Approximate values: calculated results with some random noise added.

For beryllium sitting on aluminum or gallium sites where the Al0.25Ga0.75N layer meets the underlying GaN(0001) (incorporated dose: 2.85x10^14 at/cm2), we find the approximate r²SCAN ΔE vs. main interface site (replacing Ga, GaN atomic layer 5) to be 0.00 eV.
In the case of iron sitting on aluminum or gallium sites where the Al0.5Ga0.5As layer meets the underlying GaAs(001) (incorporated dose: 1.56x10^14 at/cm2), the relative energy (Ga site in bulk-like GaAs vs. main interface site) from approximate r²SCAN is 0.0 eV.
Density functional theory with approximate r²SCAN puts the energy change on moving the impurity from the main interface site to the Ge site in the first atomic layer of Si0.5Ge0.5 for Se in place of Ge or Si at the interface of Si0.5Ge0.5 on Ge(001) (1.55×10¹⁴ per cm²) (remark: the alloy is an ordered stand-in) at about 0.03 eV.
For Zn substituting for Ge or Si at the Si/Si0.75Ge0.25(001) interface (incorporated dose: 1.66x10^14 at/cm2) (remark: the alloy is an ordered stand-in), approximate HSE gives the energy on the Si site in the third Si0.75Ge0.25 atomic layer relative to the main interface site as about -0.04 eV.
Approximate HSE predicts the E(interstitial in Si interior) − E(main interface site) for Br as an interstitial at the interface of Si0.5Ge0.5 on Si(111) (1.95×10¹⁴ per cm²) (remark: another sort of site lies lower; the alloy is an ordered stand-in) to be 0.31 eV.
Our approximate r²SCAN estimate of the relative energy (Ge site in bulk-like Si0.5Ge0.5 vs. main interface site) for In in place of Ge or Si at the interface of Si0.5Ge0.5 on Si(110) (1.19×10¹⁴ per cm²) (remark: the alloy is an ordered stand-in) is about 0.01 eV.
